Estimated by a model fitted to DFT

sapphire (Al2O3), nearest-neighbor S_O–Cu_i pair
functional: ML-HSE06 hybrid DFT
binding energy of the complex (energy released on pairing) for (S_O–Cu_i)^{+} formed from S_O^{0} + Cu_i^{+}: 0.58 eV

m-HfO2, nearest-neighbor O_Hf–Fe_i pair
functional: surrogate HSE06 hybrid DFT
binding energy of the complex (energy released on pairing) for (O_Hf–Fe_i)^{2+} formed from O_Hf^{0} + Fe_i^{2+}: 1.82 eV

wurtzite AlN, nearest-neighbor Sn_Al–Va_N pair
functional: ML-HSE06 hybrid DFT
binding energy of the complex (energy released on pairing) for neutral pair from neutral constituents: 3.15 eV

4H-SiC, nearest-neighbor Cl_C–Li_i pair
functional: estimated HSE06 hybrid DFT
binding energy of the complex (energy released on pairing) for (Cl_C–Li_i)^{0} formed from Cl_C^{-} + Li_i^{+}: 1.47 eV

cubic ZnTe, nearest-neighbor C_Te–Ti_Zn pair
functional: estimated HSE06 hybrid DFT
binding energy of the complex (energy released on pairing) for (C_Te–Ti_Zn)^{2-} formed from C_Te^{2-} + Ti_Zn^{0}: 0.21 eV

CuAu-I ordered InGaAs2, nearest-neighbor Ca_Ga–F_As pair, ordered arrangement of the alloy atoms
functional: surrogate HSE06 hybrid DFT
binding energy of the complex (energy released on pairing) for (Ca_Ga–F_As)^{+} formed from Ca_Ga^{-} + F_As^{2+}: 1.66 eV

cubic Y2O3 (Ia-3), As on O's site next to Te on O's site
functional: surrogate HSE06 hybrid DFT
binding energy of the complex (energy released on pairing) for (As_O–Te_O)^{3+} formed from As_O^{3+} + Te_O^{0}: 1.83 eV

zinc-blende SiGe, interstitial oxygen atom adjacent to an interstitial vanadium atom, ordered arrangement of the alloy atoms
functional: estimated HSE06 hybrid DFT
binding energy of the complex (energy released on pairing) for (O_i–vanadium_i)^{+} formed from O_i^{0} + vanadium_i^{+}: 0.64 eV

zincite (ZnO), nearest-neighbor H_i–N_i pair
functional: ML-predicted HSE06 hybrid DFT
binding energy of the complex (energy released on pairing) for Fermi energy at mid-gap: 1.25 eV

zircon-type ZrSiO4, nearest-neighbor La_Zr–Sb_Zr pair
functional: ML-estimated HSE06 hybrid DFT
binding energy of the complex (energy released on pairing) for (La_Zr–Sb_Zr)^{0} formed from La_Zr^{-} + Sb_Zr^{+}: 0.37 eV

diamond cubic Si (Fd-3m), Bi on Si's site next to interstitial Cl
functional: ML-estimated HSE06 hybrid DFT
binding energy of the complex (energy released on pairing) for Fermi energy at the valence band edge: -0.37 eV

hexagonal GeO2, nearest-neighbor Ti_Ge–Ti_Ge pair
functional: estimated HSE06 hybrid DFT
binding energy of the complex (energy released on pairing) for Fermi energy at the conduction band edge: 0.04 eV